Learned estimates of DFT results for possibly hypothetical materials:

Compound & Space group & Case & Method & Result \\
\hline
BeCu$_3$ & #86 & (210) face & ML-r2SCAN meta-GGA & E$_{ads}$(O) from r2SCAN -1.05 eV \\
Zr$_4$Mg$_3$CaB$_8$O$_{24}$ & #14 & (21$\bar{1}$) face & an ML model of the study of adsorption in HSE06 (starting from r2SCAN's structures) & adsorption energy E$_{ads}$ of H at the HSE06 level 0.86 eV \\
Hf$_2$La$_2$O$_7$ & #227 & (110) face & an ML model of the study of adsorption in HSE06 (starting from r2SCAN's structures) & adsorption energy E$_{ads}$ of F at the HSE06 level -1.22 eV \\
FePt2B & Pnma & (110) surface & ML-RPBE & ΔE_CO* (RPBE) -1.15 eV \\